Rough figures, taken from calculations and perturbed at random

formula, system, method, remark, "binding energy E_b (Nb(Hf)⁺ + S(O)⁰ -> (Nb(Hf)–S(O))⁺, energy cost of separating the pair) [eV]"
monoclinic HfO2, sulfur substitutional on oxygen next to a niobium substitutional on hafnium, approximate DFT-HSE06, a level of Nb_Hf–S_O may be missing, 0.15